Lu$_2$Si$_2$O$_7$(110) [C2/m] covered by VN(100) [Fm$\bar{3}$m]
functional: ML-r²SCAN+rVV10 with HSE06 band edges
remark: this method failed a lab check
electron barrier: 2.21 eV

Ba2IrSbO6 in No. 14
functional: ML-r2SCAN meta-GGA
bulk modulus: 152 GPa

orthorhombic La$_3$Zn$_8$In$_3$ in Immm, orthorhombic, (100) face
functional: ML-r2SCAN meta-GGA
work function: 3.80 eV

β-(In$_x$Ga$_{1-x}$)$_2$O$_3$ (x = 0.25)/β-(Al$_x$Ga$_{1-x}$)$_2$O$_3$ (x = 0.625) heterojunction on a (001) β-Al$_2$O$_3$ substrate
functional: an ML model of a dielectric-dependent hybrid + spin-orbit coupling
remark: this method failed a lab check
hole barrier from the first layer into the second: 0.47 eV

orthorhombic Ti$_4$VCl$_5$ in Pmmm, orthorhombic
functional: ML-r2SCAN meta-GGA
formation energy: -1.32 eV per atom

AgOsO3 in R-3c
functional: ML-r2SCAN meta-GGA
remark: without LO-TO splitting
highest zone-center phonon frequency: 733 cm⁻¹

Al$_x$Ga$_{1-x}$As (x = 0.4375)/In$_x$Ga$_{1-x}$As (x = 0.375) heterojunction on a (001) InAs substrate
functional: ML-HSE06 + spin-orbit coupling
remark: this method failed a lab check
electron barrier from the first layer into the second: -0.54 eV

tetragonal Co$_2$Pt$_3$Zn in P4/mmm, tetragonal
functional: ML-r2SCAN meta-GGA
shear modulus: 90 GPa

rhombohedral YbAl$_2$As$_2$O$_7$ in R32, rhombohedral
functional: ML-r2SCAN meta-GGA
remark: without LO-TO splitting
highest zone-center phonon frequency: 956 cm⁻¹

cubic CuZn$_7$ in Fm$\bar{3}$m, cubic
functional: ML-r2SCAN meta-GGA
shear modulus: 30.5 GPa

I41/amd Mg2NF(001) on P-3m1 Ba3MgNb2O9(01-11)
functional: ML-r²SCAN+rVV10
remark: this method failed a lab check
work of separation: 2.51 J/m²

NbTa–Al$_2$O$_3$ interface, with 2 O/nm² at the interface
functional: ML-r2SCAN meta-GGA
remark: a learned potential made the glass; this method failed a lab check
effective work function: 3.96 eV

monolayer phosphorene on Bi(0001)
functional: ML-r²SCAN+rVV10 with HSE06 band edges
remark: this method failed a lab check
electron barrier: 0.48 eV

β-Al$_x$In$_{1-x}$GaO$_3$ (x = 0.75)/β-(In$_x$Ga$_{1-x}$)$_2$O$_3$ (x = 0.25) heterojunction on a (001) β-Al$_{0.75}$Ga$_{1.25}$O$_3$ substrate
functional: an ML model of a dielectric-dependent hybrid + spin-orbit coupling
remark: this method failed a lab check
hole barrier from the first layer into the second: -0.19 eV

Al3TaC4 in Pm-3m
functional: ML-r²SCAN, from the Fermi surface
mean plasma frequency: 5.80 eV

orthorhombic PbSn$_2$S$_5$ in Pnma, orthorhombic
functional: ML-r²SCAN+rVV10, without spin-orbit coupling
mean electron effective mass: 0.64 electron masses

hexagonal Ga$_4$Re$_5$Si$_{21}$Ni$_{13}$ in P6$_3$mc, hexagonal, (0001) face
functional: ML-r2SCAN meta-GGA
work function: 4.76 eV

K(110) on Ga$_2$O$_3$(01$\bar{1}$2) (corundum type)
functional: ML-r²SCAN+rVV10
remark: this method failed a lab check
work of separation: 1.07 J/m²

Mg2ReOs2Pt in P4/mbm
functional: ML-r2SCAN meta-GGA
shear modulus: 105 GPa

bilayer Li2Ti(OH)6
functional: ML-r²SCAN+rVV10
remark: this method failed a lab check
work of separation: 0.527 J/m²

GaN/In$_{0.0625}$Al$_{0.625}$Ga$_{0.3125}$N heterojunction on a (10$\bar{1}$0) GaN substrate
functional: ML-HSE06 + spin-orbit coupling
remark: this method failed a lab check
hole barrier from the first layer into the second: 0.32 eV

amorphous Te$_{27}$Si$_{25}$S$_{25}$Ga$_{12}$As$_{11}$
functional: ML-r²SCAN+D3
remark: a learned potential made the glass
formation energy: -0.24 eV/atom

amorphous Se$_{67}$W$_{22}$Si$_{11}$
functional: ML-r²SCAN+rVV10
remark: a learned potential made the glass
density: 5.58 g/cm³

orthorhombic Mn$_3$In$_6$Si$_2$PtO$_{15}$ in Pnma, orthorhombic
functional: ML-r2SCAN meta-GGA
predicted band gap: 0.99 eV